Surrogate-model predictions

| Formula | System | Functional | Binding energy (positive if they attract) (Na_Zr(-1) + O_i(+2) → Na_Zr–O_i(+1)) [eV] |
|---|---|---|---|
| monoclinic ZrO2 | Na(Zr)–O(i) pair | estimated HSE06 hybrid DFT | 1.73 |